Machine-learning estimates, not calculations

ML-HSE06 hybrid DFT gives As on O's site next to N on O's site in monoclinic HfO2 (P21/c) (remark: shallow levels aren't counted) a (+/0) thermodynamic transition level above the valence band edge of 2.71 eV.